Machine-learning estimates, not calculations

- baddeleyite-type HfO2, nearest-neighbor Zr(Hf)–Fe(Hf) pair: ML-estimated HSE06 complex binding energy for (Fe(Hf)-Zr(Hf))× formed from Fe(Hf)× + Zr(Hf)× (positive means attraction) 0.03 eV
- alpha-quartz SiO2, nearest-neighbor K(i)–V(O) pair: surrogate HSE06 complex binding energy for (V(O)-K(i))× formed from V(O)× + K(i)× (positive means attraction) 1.57 eV